Approximate values: calculated results with some random noise added.

For the O–Si complex (O_i–Si_N) in beta-trisilicon tetranitride (remark: Si_N–O_i can rearrange into a lower defect), the (-3/-1) thermodynamic transition level above the valence band edge at the approximate PBE0 level of theory is 5.11 eV.
With approximate r2SCAN, the (0/+1) thermodynamic transition level above the valence band edge for the vacancy–Sn complex (Va_Si–Sn_Si) in diamond cubic elemental silicon is about -0.07 eV.
Using approximate PBE0, we find that the (+1/+2) thermodynamic transition level above the valence band edge for the Mg–La complex (Mg_Hf–La_Hf) in HfO2 (hafnium(IV) oxide) (Pca2_1) (remark: the host may rearrange around La_Hf–Mg_Hf(+2); the host may rearrange around La_Hf–Mg_Hf(+1)) is about 0.4 eV.
For the vacancy–Zr complex (Va_O–Zr_Y) in cubic yttrium sesquioxide, the (-1/0) thermodynamic transition level above the valence band edge at the approximate PBE0 level of theory is about 5.4 eV.
Approximate HSE06 puts the (+4/+6) thermodynamic transition level above the valence band edge for the C–C complex (C_O–C_O) in corundum (aluminum(III) oxide) (remark: C_O–C_O(+6) may not be converged; C_O–C_O(+4) may not be converged; the host may rearrange around C_O–C_O(+4); a level of C_O–C_O may be missing) at about 1.4 eV.
The approximate r2SCAN value of the (0/+1) thermodynamic transition level above the valence band edge for the Ge–Ca complex (Ge_Ga–Ca_Ga) in β-gallium sesquioxide (C2/m) is -0.05 eV.
Next is the vacancy–Mg complex (Va_O–Mg_Hf) in ferroelectric orthorhombic hafnium(IV) oxide (remark: the host may rearrange around Mg_Hf–v_O(+2)), where approximate HSE06 puts the (0/+2) thermodynamic transition level above the valence band edge at about 1.11 eV.
We consider the N–Ca complex (N_O–Ca_Al) in sapphire (aluminum(III) oxide) (remark: Ca_Al–N_O(+4) can rearrange into a lower defect; Ca_Al–N_O(+4) may not be converged; the host may rearrange around Ca_Al–N_O(+2); the host may rearrange around Ca_Al–N_O(+4)), for which the approximate PBE0 (+2/+4) thermodynamic transition level above the valence band edge is 0.87 eV.
The table lists the approximate r2SCAN (0/+1) thermodynamic transition level above the valence band edge for the S–Li complex (S_N–Li_Ga) in wurtzite gallium mononitride (P6_3mc) as -0.4 eV.
Result for the H–Ag complex (H_i–Ag_Zn) in zinc-blende ZnS (F-43m), approximate r2SCAN level, (-2/0) thermodynamic transition level above the valence band edge: about 2.12 eV.
Property: (-2/-1) thermodynamic transition level above the valence band edge; system: C on S's site next to C on S's site in 2H-WS2 (P63/mmc); approximate HSE06 value: about 0.6 eV.
As for C on N's site next to a vacancy of Al in wurtzite AlN (P63mc) (remark: C_N–v_Al(+5) can rearrange into a lower defect; C_N–v_Al(+5) may not be converged; C_N–v_Al(+4) can rearrange into a lower defect; C_N–v_Al(+4) may not be converged; C_N–v_Al can rearrange into a lower defect), the (+4/+5) thermodynamic transition level above the valence band edge with approximate HSE06 comes out at 0.20 eV.
Approximate HSE06 predicts the (0/+1) thermodynamic transition level above the valence band edge for a vacant N site (Va_N) in beta-trisilicon tetranitride to be 2.8 eV.
For the O–F complex (O_i–F_O) in β-gallium sesquioxide (C2/m) (remark: the host may rearrange around F_O–O_i(+2); the host may rearrange around F_O–O_i(+1)), the approximate HSE06 (+1/+2) thermodynamic transition level above the valence band edge is 1.1 eV.
For the (-1/0) thermodynamic transition level above the valence band edge of the Ti–F complex (Ti_Hf–F_O) in HfO2 (hafnium(IV) oxide) (Pca2_1), approximate PBE0 yields about 5.62 eV.
Approximate HSE06 | the Mn–B complex (Mn_i–B_Si) in diamond cubic elemental silicon | (0/+1) thermodynamic transition level above the valence band edge | 0.55 eV
